crystal & theory & rigid work of separation [J/m^2] \\
\hline
Ir(110)–PbI$_2$ monolayer interface & ML-r2SCAN+rVV10 & 1.34 \\
monolayer MoS2 on ZrSiTe & ML-r2SCAN+rVV10 & 0.29 \\
Sb(0001)–WSe$_2$ monolayer interface & ML-r2SCAN+rVV10 & 0.26 \\
monolayer WSi2N4 on Nb2CS2 & ML-r2SCAN+rVV10 & 0.34 \\
AuAl$_2$(111)–PtS$_2$ monolayer interface & ML-r2SCAN+rVV10 & 1.14 \\
Fe(110)–WSe$_2$ monolayer interface & ML-r2SCAN+rVV10 & 1.19 \\
NiSi$_2$(110)–GaSe monolayer interface & ML-r2SCAN+rVV10 & 0.33 \\
Ru(10$\bar{1}$1)–MoSSe monolayer (S side down) interface & ML-r2SCAN+rVV10 & 1.85 \\
PtTe–BiOBr monolayer interface & ML-r2SCAN+rVV10 & 0.24 \\
Ir(100)–HfSe$_2$ monolayer interface & ML-r2SCAN+rVV10 & 1.54 \\
PdTe$_2$–MoS$_2$ monolayer interface & ML-r2SCAN+rVV10 & 0.28 \\
TiC(100)–PdSe$_2$ monolayer interface & ML-r2SCAN+rVV10 & 0.98 \\
W(110)–PtTe$_2$ monolayer interface & ML-r2SCAN+rVV10 & 1.98 \\
Sn(101)–GaSe monolayer interface & ML-r2SCAN+rVV10 & 0.28 \\
Au(111)–PdSe$_2$ monolayer interface & ML-r2SCAN+rVV10 & 0.83 \\
Bi(0001)–HfSe$_2$ monolayer interface & ML-r2SCAN+rVV10 & 0.29 \\
In(101)–PbI$_2$ monolayer interface & ML-r2SCAN+rVV10 & 0.26 \\
monolayer TiS3 on Pt(110) & ML-r2SCAN+rVV10 & 2.06 \\
monolayer HfSe2 on Al(111) & ML-r2SCAN+rVV10 & 0.49 \\
RhTe$_2$–BiOCl monolayer interface & ML-r2SCAN+rVV10 & 0.23 \\
Ru(10$\bar{1}$0)–MoSi$_2$N$_4$ monolayer interface & ML-r2SCAN+rVV10 & 0.62 \\
Ti$_3$C$_2$Cl$_2$–SnO monolayer interface & ML-r2SCAN+rVV10 & 0.19 \\
monolayer WSSe (S side down) on Ag(110) & ML-r2SCAN+rVV10 & 0.73 \\
monolayer MoSSe (S side down) on Mo(110) & ML-r2SCAN+rVV10 & 1.95 \\